Learned estimates of DFT results for possibly hypothetical materials.

We ran ML-r2SCAN+U on La<sub>4</sub>MnRhO<sub>10</sub> (No. 74) and found that its E<sub>form</sub> is -2.93 eV per atom. We ran ML-r²SCAN on CaY<sub>2</sub>Cu<sub>2</sub> (No. 74) and found that its E<sub>form</sub> is -0.09 eV per atom. When V<sub>4</sub>Si<sub>4</sub>Ni<sub>33</sub>B<sub>12</sub>Mo<sub>11</sub> (No. 10) is calculated with ML-r²SCAN, the E<sub>form</sub> is -0.35 eV per atom. When Y<sub>2</sub>SiH (No. 63) is calculated with ML-r²SCAN, the E<sub>form</sub> is -0.74 eV per atom.